Estimated by a model fitted to DFT

o-hafnium oxide (No. 29), pair made of Hf-site Ba and Hf-site Al by estimated DFT-HSE06 → binding energy (positive if they attract) (Al_Hf(0) + Ba_Hf(0) → Al_Hf–Ba_Hf(0)) 1.67 eV
α-quartz germanium dioxide, pair made of Fe in an interstitial position and O-site F by ML-estimated DFT-HSE06 → binding energy (positive if they attract) (F_O(+1) + Fe_i(0) → F_O–Fe_i(+1)) 0.85 eV
alpha-Al2O3 (R-3c), C on Al's site next to Fe on Al's site by ML-DFT-HSE06 → binding energy (positive if they attract) (C_Al(-3) + Fe_Al(-1) → C_Al–Fe_Al(-4)) 0.53 eV
InGaZnO4 (P2/m), Ge on Ga's site next to Li on Ga's site, an ordered alloy by estimated DFT-HSE06 → binding energy (positive if they attract) (Ge_Ga(+1) + Li_Ga(-2) → Ge_Ga–Li_Ga(-1)) 0.9 eV
2H-tungsten diselenide, pair made of F in an interstitial position and W-site Ag by estimated DFT-HSE06 → binding energy (positive if they attract) (Ag_W(+1) + F_i(-1) → Ag_W–F_i(0)) 0.65 eV